compound  symmetry  system  method  remark  acceptor ionization energy (0/-1) [eV]
Ba2InSbO6  Fm-3m  Mg on In's site  ML-r²SCAN with HSE06 band edges  further charges may be stable  0.7
WMo2Se2S4  P3m1  S vacancy  ML-HSE06  further charges may be stable  0.9